- cadmium telluride/Cd<sub>x</sub>Mg<sub>1−x</sub>Te (x = 0.125) heterostructure on HgTe(001): ML-HSE06 with spin–orbit coupling (remark: this method failed a lab check) hole barrier from the first layer into the second 0.58 eV
- gallium arsenide/Zn<sub>0.875</sub>Mg<sub>0.125</sub>S<sub>0.375</sub>Te<sub>0.625</sub> heterostructure on InP(001): ML-HSE06 with spin–orbit coupling (remark: this method failed a lab check) hole barrier from the first layer into the second 0.52 eV
- GaAs<sub>1−x</sub>P<sub>x</sub> (x = 0.9375)/In<sub>x</sub>Ga<sub>1−x</sub>P (x = 0.5) heterostructure on GaAs<sub>0.875</sub>Sb<sub>0.125</sub>(001): ML-HSE06 with spin–orbit coupling (remark: this method failed a lab check) hole barrier from the first layer into the second 0.23 eV
- Zn<sub>0.625</sub>Cd<sub>0.375</sub>Se<sub>0.875</sub>Te<sub>0.125</sub>/Si<sub>1−x</sub>Ge<sub>x</sub> (x = 0.71875) heterostructure on In<sub>0.232</sub>Ga<sub>0.768</sub>As(110): ML-HSE06 with spin–orbit coupling (remark: this method failed a lab check) hole barrier from the first layer into the second -1.08 eV
- GaP<sub>1−x</sub>Sb<sub>x</sub> (x = 0.625)/aluminum arsenide heterostructure on In<sub>0.25</sub>Al<sub>0.75</sub>As(001): ML-HSE06 with spin–orbit coupling (remark: this method failed a lab check) hole barrier from the first layer into the second 1.07 eV
- AlP<sub>1−x</sub>Sb<sub>x</sub> (x = 0.125)/Al<sub>0.625</sub>Ga<sub>0.375</sub>As<sub>0.5</sub>P<sub>0.5</sub> heterostructure on Ge(110): ML-HSE06 with spin–orbit coupling (remark: this method failed a lab check) hole barrier from the first layer into the second -0.02 eV
- Cd<sub>0.125</sub>Mg<sub>0.875</sub>Se<sub>0.875</sub>Te<sub>0.125</sub>/indium arsenide heterostructure on InP(001): ML-HSE06 with spin–orbit coupling (remark: this method failed a lab check) hole barrier from the first layer into the second -1.35 eV
- Si<sub>1−x</sub>Ge<sub>x</sub> (x = 0.8125)/Si<sub>1−x</sub>Ge<sub>x</sub> (x = 0.28125) heterostructure on Ge(110): ML-HSE06 with spin–orbit coupling (remark: this method failed a lab check) hole barrier from the first layer into the second 0.30 eV
- InAs/MgSe0.875Te0.125 on InP(001): ML-HSE06 with spin–orbit coupling (remark: this method failed a lab check) hole barrier from the first layer into the second 1.45 eV
- Si<sub>1−x</sub>Ge<sub>x</sub> (x = 0.0625)/MgS<sub>1−x</sub>Te<sub>x</sub> (x = 0.0625) heterostructure on Si(110): ML-HSE06 with spin–orbit coupling (remark: this method failed a lab check) hole barrier from the first layer into the second 1.58 eV
- Hg<sub>x</sub>Zn<sub>1−x</sub>S (x = 0.5)/Ge<sub>1−x</sub>Sn<sub>x</sub> (x = 0.0625) heterostructure on Si<sub>0.21875</sub>Ge<sub>0.78125</sub>(001): ML-HSE06 with spin–orbit coupling (remark: this method failed a lab check) hole barrier from the first layer into the second -1.57 eV
- In<sub>0.3125</sub>Ga<sub>0.6875</sub>As<sub>0.75</sub>Sb<sub>0.25</sub>/indium arsenide heterostructure on InP(001): ML-HSE06 with spin–orbit coupling (remark: this method failed a lab check) hole barrier from the first layer into the second 0.13 eV
- Hg<sub>x</sub>Zn<sub>1−x</sub>S (x = 0.6875)/germanium heterostructure on GaAs(001): ML-HSE06 with spin–orbit coupling (remark: this method failed a lab check) hole barrier from the first layer into the second -1.17 eV
- In<sub>0.375</sub>Ga<sub>0.625</sub>As<sub>0.0625</sub>Sb<sub>0.9375</sub>/Cd<sub>x</sub>Mg<sub>1−x</sub>S (x = 0.125) heterostructure on GaAs(001): ML-HSE06 with spin–orbit coupling (remark: this method failed a lab check) hole barrier from the first layer into the second 2.54 eV
- GaAs<sub>1−x</sub>Sb<sub>x</sub> (x = 0.5)/Zn<sub>x</sub>Mg<sub>1−x</sub>Te (x = 0.5625) heterostructure on ZnTe(001): ML-HSE06 with spin–orbit coupling (remark: this method failed a lab check) hole barrier from the first layer into the second 0.81 eV
- Al<sub>x</sub>Ga<sub>1−x</sub>As (x = 0.375)/gallium phosphide heterostructure on GaP(001): ML-HSE06 with spin–orbit coupling (remark: this method failed a lab check) hole barrier from the first layer into the second 0.51 eV
- In<sub>0.625</sub>Ga<sub>0.375</sub>As<sub>0.8125</sub>P<sub>0.1875</sub>/In<sub>0.375</sub>Al<sub>0.625</sub>As<sub>0.75</sub>P<sub>0.25</sub> heterostructure on InP(001): ML-HSE06 with spin–orbit coupling (remark: this method failed a lab check) hole barrier from the first layer into the second 0.27 eV
- In0.25Ga0.75As0.3125Sb0.6875/Al0.0625Ga0.9375Sb on Al0.25Ga0.75Sb(110): ML-HSE06 with spin–orbit coupling (remark: this method failed a lab check) hole barrier from the first layer into the second -0.08 eV
- Ge<sub>1−x</sub>Sn<sub>x</sub> (x = 0.09375)/cadmium sulfide heterostructure on InP(001): ML-HSE06 with spin–orbit coupling (remark: this method failed a lab check) hole barrier from the first layer into the second 1.95 eV
- GaAs/Hg0.3125Zn0.6875S0.5Se0.5 on GaAs(001): ML-HSE06 with spin–orbit coupling (remark: this method failed a lab check) hole barrier from the first layer into the second 0.78 eV
- AlAs<sub>1−x</sub>P<sub>x</sub> (x = 0.25)/aluminum phosphide heterostructure on GaP(001): ML-HSE06 with spin–orbit coupling (remark: this method failed a lab check) hole barrier from the first layer into the second 0.59 eV
- ZnSe<sub>1−x</sub>Te<sub>x</sub> (x = 0.5625)/In<sub>0.625</sub>Al<sub>0.375</sub>As<sub>0.25</sub>P<sub>0.75</sub> heterostructure on InAs(001): ML-HSE06 with spin–orbit coupling (remark: this method failed a lab check) hole barrier from the first layer into the second 0.03 eV
- Al<sub>0.0625</sub>Ga<sub>0.9375</sub>As<sub>0.5</sub>P<sub>0.5</sub>/Al<sub>0.375</sub>Ga<sub>0.625</sub>As<sub>0.1875</sub>P<sub>0.8125</sub> heterostructure on AlAs<sub>0.25</sub>P<sub>0.75</sub>(001): ML-HSE06 with spin–orbit coupling (remark: this method failed a lab check) hole barrier from the first layer into the second 0.36 eV
- In<sub>0.25</sub>Ga<sub>0.75</sub>As<sub>0.1875</sub>Sb<sub>0.8125</sub>/In<sub>x</sub>Al<sub>1−x</sub>As (x = 0.875) heterostructure on GaAs(001): ML-HSE06 with spin–orbit coupling (remark: this method failed a lab check) hole barrier from the first layer into the second 0.85 eV
- In0.625Al0.375As/InAs0.4375P0.5625 on GaSb(110): ML-HSE06 with spin–orbit coupling (remark: this method failed a lab check) hole barrier from the first layer into the second 0.06 eV
- Si<sub>1−x</sub>Ge<sub>x</sub> (x = 0.9375)/Si<sub>0.875</sub>Ge<sub>0.03125</sub>Sn<sub>0.09375</sub> heterostructure on Ge(001): ML-HSE06 with spin–orbit coupling (remark: this method failed a lab check) hole barrier from the first layer into the second 0.37 eV
- In<sub>0.6875</sub>Ga<sub>0.3125</sub>As<sub>0.6875</sub>Sb<sub>0.3125</sub>/In<sub>x</sub>Ga<sub>1−x</sub>As (x = 0.875) heterostructure on In<sub>0.875</sub>Al<sub>0.125</sub>As(001): ML-HSE06 with spin–orbit coupling (remark: this method failed a lab check) hole barrier from the first layer into the second 0.32 eV
- In0.1875Ga0.8125As0.6875Sb0.3125/InP0.8125Sb0.1875 on InP(001): ML-HSE06 with spin–orbit coupling (remark: this method failed a lab check) hole barrier from the first layer into the second 0.26 eV
- GaAs<sub>1−x</sub>P<sub>x</sub> (x = 0.125)/MgS<sub>1−x</sub>Se<sub>x</sub> (x = 0.5625) heterostructure on GaAs(001): ML-HSE06 with spin–orbit coupling (remark: this method failed a lab check) hole barrier from the first layer into the second 1.98 eV
- indium arsenide/Si<sub>1−x</sub>Sn<sub>x</sub> (x = 0.125) heterostructure on Si<sub>0.125</sub>Ge<sub>0.875</sub>(001): ML-HSE06 with spin–orbit coupling (remark: this method failed a lab check) hole barrier from the first layer into the second 0.26 eV
- In<sub>0.6875</sub>Al<sub>0.125</sub>Ga<sub>0.1875</sub>P/indium arsenide heterostructure on GaAs(001): ML-HSE06 with spin–orbit coupling (remark: this method failed a lab check) hole barrier from the first layer into the second -0.80 eV
- Al<sub>x</sub>Ga<sub>1−x</sub>P (x = 0.5)/GaAs<sub>1−x</sub>P<sub>x</sub> (x = 0.75) heterostructure on AlP(001): ML-HSE06 with spin–orbit coupling (remark: this method failed a lab check) hole barrier from the first layer into the second -0.49 eV